ML-DFT-r2SCAN predicts that orthorhombic TiNbN (space group Pnma) has a reflectance (633 nm) of 55.0 %.
ML-r2SCAN+rVV10 predicts that triclinic CdBiIn (space group P-1) has a reflectance (633 nm) of 71.9 %.
ML-r2SCAN+rVV10 gives orthorhombic SrSi6Bi2 (space group Pmm2) a reflectance (633 nm) of 47.2 %.
ML-DFT-r2SCAN gives rhombohedral Co2Nb2Mo3 (space group R-3m) a reflectance (633 nm) of 62.0 %.
ML-DFT-r2SCAN predicts that tetragonal Mg6ScGaCo (space group I-4m2) has a reflectance (633 nm) of 65.5 %.
ML-DFT-r2SCAN gives tetragonal Ca4TiAg (space group P4/mmm) a reflectance (633 nm) of 67.2 %.
ML-r2SCAN+rVV10 predicts that monoclinic La4GeTeS2 (space group P2/m) has a reflectance (633 nm) of 27.6 %.
ML-DFT-r2SCAN gives tetragonal Sc4RuAu3 (space group P4/mmm) a reflectance (633 nm) of 47.1 %.